{"formula": "TaMn2Fe4Sn6", "sg": "I4/mmm", "xc": "ML-r²SCAN", "absolute spin polarisation at the Fermi level [%]": 1.1}